Machine-learning estimates, not calculations

1. P-3m1 NiTe2(0001) on I41/a CaWO4(112): ML-predicted r²SCAN+rVV10 (remark: this method failed a lab check: work of separation) work of separation (WoS) 0.31 J/m²